BaSr3Hf15Zr5O44 (space group P42/nnm)
functional: ML-r2SCANh
static dielectric constant: 30

CoMnO$_2$F$_2$ (space group P2/c)
functional: ML-r2SCAN+U and HSE06
static dielectric constant: 9